Surrogate-model predictions

We ran estimated HSE06 on substitutional indium on the hafnium sublattice paired with a tantalum atom occupying a hafnium site in ferroelectric orthorhombic HfO2 (remark: shallow levels aren't counted) and found that its -5/-6 thermodynamic level (from VBM) is 5.82 eV. When the Si monovacancy adjacent to an interstitial C atom in low quartz (SiO2) is calculated with estimated HSE06 (remark: shallow levels aren't counted), the thermodynamic charge transition level (-3/-4) from the valence band is 7.06 eV.